Surrogate-model predictions

## film of cubic Ni (111) on cubic NbN (100)
ML-estimated r2SCAN+rVV10 results
work of separation (WoS): 2.97 J/m²